Task: estimate the ML-r²SCAN+U result for Fr2ZnF6 (I4/mmm).
Answer: mean electron mass 12 electron masses

Q: What does ML-r²SCAN+U give for Ca2FeIr2HSi4BO16 (P-1)?
A: The mean electron mass is 11 electron masses.

Task: estimate the ML-r²SCAN+rVV10 result for C14H12ClIOs2O3 (P-1).
Answer: mean electron mass 7 electron masses

Task: estimate the ML-r²SCAN+rVV10 result for C8H20Fe2O2S (C2/c).
Answer: mean electron mass 11 electron masses

Q: What does ML-DFT (r2SCAN) give for W$_{2}$SmTlO$_{8}$ (Pbcn)?
A: The mean electron mass is 2.3 electron masses.

Task: estimate the ML-DFT (r2SCAN) result for U$_{3}$K$_{2}$Te$_{4}$O$_{18}$ (P-1).
Answer: mean electron mass 43 electron masses

Q: What does ML-DFT (r2SCAN) give for Np$_{2}$Fr$_{2}$O$_{7}$ (C2/m)?
A: The mean electron mass is 3 electron masses.

Q: What does ML-r²SCAN+U give for barium manganese carbonate (BaMn(CO$_{3}$)$_{2}$) (R-3)?
A: The mean electron mass is 1.3 electron masses.

Q: What does ML-r²SCAN+rVV10 give for KRbCl$_{2}$ (R-3m)?
A: The mean electron mass is 0.4 electron masses.

Q: What does ML-r²SCAN+U give for CaTe$_{3}$C$_{4}$O$_{12}$ (R32)?
A: The mean electron mass is 2.5 electron masses.

Q: What does ML-HSE06 with spin-orbit coupling where it matters, over all directions give for TiPoO$_{4}$ (P2$_{1}$)?
A: The mean electron mass is 1.6 electron masses.

Q: What does ML-r²SCAN+rVV10 give for Li2Sr2SbP (P-6m2)?
A: The mean electron mass is 0.5 electron masses.